- amorphous B52Al29Mo19 oxide: ML-r2SCAN meta-GGA (remark: a learned potential made the glass) εs 6.0
- Sn24.5Si8In1O66.5 glass: ML-r2SCAN meta-GGA (remark: a learned potential made the glass) εs 12